Surrogate-model predictions

* TiRe (100) on a K2Se3 (110) substrate: ML-r2SCAN+rVV10 (remark: this method failed a lab check: work of separation) interfacial work of separation 2.79 J m⁻²
* SrZn2P2 (0001) on a MgPSe3 (0001) substrate: ML-r2SCAN+rVV10 interfacial work of separation 0.29 J m⁻²
* FePt (100) on a cubic ZnS (100) substrate: ML-r2SCAN+rVV10 (remark: this method failed a lab check: work of separation) interfacial work of separation 1.5 J m⁻²
* Ba3In2O6 (001) on a TaBO4 (110) substrate: ML-r2SCAN+rVV10 interfacial work of separation 0.9 J m⁻²
* ZrIr3 (100) on a CaTiO3 (010) substrate: ML-r2SCAN+rVV10 (remark: this method failed a lab check: work of separation) interfacial work of separation 2.93 J m⁻²
* Ni3Sn4 (001) on a CaCd2Sb2 (0001) substrate: ML-r2SCAN+rVV10 (remark: this method failed a lab check: work of separation) interfacial work of separation 1 J m⁻²
* Cmcm VB(010) on Im-3m Nb(110): ML-r2SCAN+rVV10 interfacial work of separation 5.3 J m⁻²
* P4/mbm Mo3B2(100) on Pm-3m HfRu(110): ML-r2SCAN+rVV10 interfacial work of separation 4.8 J m⁻²
* LiTl (111) on a Pd (100) substrate: ML-r2SCAN+rVV10 interfacial work of separation 2.96 J m⁻²
* Ca2AsI (0001) on a Ba3V2O8 (01-12) substrate: ML-r2SCAN+rVV10 interfacial work of separation 0.34 J m⁻²
* LaMg2 (110) on a cubic C (110) substrate: ML-r2SCAN+rVV10 (remark: this method failed a lab check: work of separation) interfacial work of separation 3.55 J m⁻²
* TiW (100) [bcc (100)] on a LaSF (001) substrate: ML-r2SCAN+rVV10 (remark: this method failed a lab check: work of separation) interfacial work of separation 1.72 J m⁻²
* CuAu(101) on Si-ended V3Si(111) (A15 structure): ML-r2SCAN+rVV10 (remark: this method has passed no lab check, and failed one on pairs that react) interfacial work of separation 3.13 J m⁻²
* Fm-3m Cu(111) on Pm-3m PrCd(100): ML-r2SCAN+rVV10 interfacial work of separation 2.5 J m⁻²
* HoHg (111) on a Be (0001) substrate: ML-r2SCAN+rVV10 interfacial work of separation 2.31 J m⁻²
* MgB2 (0001) on a ThSe2 (001) substrate: ML-r2SCAN+rVV10 (remark: this method failed a lab check: work of separation) interfacial work of separation 1.61 J m⁻²
* Nb2C (011) on a CuAlS2 (101) substrate: ML-r2SCAN+rVV10 (remark: this method failed a lab check: work of separation) interfacial work of separation 1.85 J m⁻²
* Fd-3m ZnGa2O4(100) on P4/nmm LaSF(001): ML-r2SCAN+rVV10 interfacial work of separation 1.82 J m⁻²
* P6222 NbGe2(10-11) on Fm-3m Li2S(111): ML-r2SCAN+rVV10 (remark: this method failed a lab check: work of separation) interfacial work of separation 0.62 J m⁻²
* InBi (001) on a TbAsO4 (110) substrate: ML-r2SCAN+rVV10 (remark: this method failed a lab check: work of separation) interfacial work of separation 0.34 J m⁻²
* Sr (001) on top of MnP-type NiGe (011): ML-r2SCAN+rVV10 (remark: this method has passed no lab check, and failed one on pairs that react) interfacial work of separation 2.05 J m⁻²
* V2AlC (0001) on a Li3As (0001) substrate: ML-r2SCAN+rVV10 (remark: this method failed a lab check: work of separation) interfacial work of separation 1.76 J m⁻²
* KCl (110) on a BeAl2O4 (010) substrate: ML-r2SCAN+rVV10 interfacial work of separation 0.48 J m⁻²
* Fd-3m LaPt2(111) on Fd-3m Ge(100): ML-r2SCAN+rVV10 (remark: this method failed a lab check: work of separation) interfacial work of separation 2.43 J m⁻²